# Neural-network predictions for possibly hypothetical materials

ML-HSE06+SOC run on Al0.4375Ga0.5625As/In0.3125Al0.6875As0.0625P0.9375 on Al0.8125Ga0.1875P(110) (remark: this method failed a lab check) finished: hole barrier from the first layer into the second = 0.66 eV